Properties predicted by machine learning for known or invented materials (not calculations):

A vacancy on the silicon sublattice ($\mathrm{V_{Si}}$) in Ag$_{2}$CaSiO$_{4}$ (space group I-4, no. 82) was studied in ML-r²SCAN with HSE06 band edges (remark: further charges may be stable), where its (1+/0) charge transition level above the VBM equals 0.96 eV.
A vacancy on the iodine sublattice ($\mathrm{V_{I}}$) in C$_{10}$H$_{14}$Ni$_{2}$I$_{2}$N$_{4}$Te$_{2}$ (space group P2$_{1}$/c, no. 14) was studied in ML-DD-RSH-CAM (remark: further charges may be stable), where its (1+/0) charge transition level above the VBM equals 2.53 eV.